Estimates for ideal, clean interfaces

| crystal | functional | remark | work of separation [J/m²] |
|---|---|---|---|
| P6/mmm LaGa2(10-12) on Pmmn Cu3Sn(001) | surrogate r2SCAN+rVV10 | - | 1.98 |
| P3121 GeO2(10-10) on R-3m Ba3V2O8(0001) | surrogate r2SCAN+rVV10 | - | 0.72 |
| cubic Sr3SnO(100)/cubic Cu3Au(110) | surrogate r2SCAN+rVV10 | - | 2.08 |
| orthorhombic W2C(101)/cubic Ca(111) | surrogate r2SCAN+rVV10 | - | 2.66 |
| rhombohedral HgIn(10-14)/trigonal La2O2S(0001) | surrogate r2SCAN+rVV10 | this method failed a lab check: work of separation | 0.58 |
| P21/m Ir4Si5(001) on I4/mmm WSi2(001) | surrogate r2SCAN+rVV10 | - | 3.44 |
| P-31m Ta2N(11-2-1) on R-3m MoB2(10-11) | surrogate r2SCAN+rVV10 | - | 4.55 |
| trigonal Co2AlSi2(01-11)/hexagonal K3As(0001) | surrogate r2SCAN+rVV10 | this method failed a lab check: work of separation | 0.75 |
| Sr(001) deposited on B-terminated aluminium diboride-type YB2(0001) | surrogate r2SCAN+rVV10 | this method has passed no lab check, and failed one on pairs that react | 2.9 |
| monoclinic NbAs2(20-1)/C49 ZrSi2(010) | surrogate r2SCAN+rVV10 | - | 2.9 |
| P63mc GaN(11-20) on P-4m2 Ga2AsP(100) [zincblende (110)] | surrogate r2SCAN+rVV10 | - | 1.36 |
| rhombohedral Ge4As2Te7(0001)/orthorhombic Ag5SbS4(110) | surrogate r2SCAN+rVV10 | - | 0.3 |
| Pt(001) on TiB(101) (FeB structure) | surrogate r2SCAN+rVV10 | this method has passed no lab check, and failed one on pairs that react | 5.15 |
| cubic Pd13Te3(100)/orthorhombic InBr(010) | surrogate r2SCAN+rVV10 | this method failed a lab check: work of separation | 1.43 |
| tetragonal MnPd(001)/tetragonal SrTiN2(001) | surrogate r2SCAN+rVV10 | this method failed a lab check: work of separation | 1.68 |
| rhombohedral SbI3(0001)/wurtz-stannite Cu2CdSiS4(010) | surrogate r2SCAN+rVV10 | - | 0.25 |